ML estimates for real and hypothetical materials

formula & space group & theory & result \\
\hline
P2FeRu3Ge4 & P-4m2 & ML-r2SCAN & imaginary part of the dielectric constant due to interband transitions at 0.5 eV 19.6 \\
PrSr2Si3GeAs4P6 & C2/c & ML-r2SCAN & vibrational free energy F_vib at T = 1000 K -346 meV/atom \\